Approximate values from a learned model for real and hypothetical materials (not simulated directly).

Task: estimate the ML-DFT (r2SCAN) result for orthorhombic Fe2MoO6 (210) (Aea2).
Answer: valence band maximum below the vacuum level 6.99 eV

Q: What does ML-DFT (r2SCAN) give for tetragonal SrY2PdO5 (P4/mbm) (T = 300 K)?
A: The κ_lat without phonon-isotope scattering is 2.59 W/(m K).

Task: estimate the ML-HSE06, on the structure from r2SCAN result for monoclinic GdIn3O6 (P21/c).
Answer: ε_∞ (HSE06) 4.19

Q: What does ML-RPBE give for the (210) surface of CaAl4 (Pnma)?
A: The H adsorption energy (RPBE) is -0.24 eV.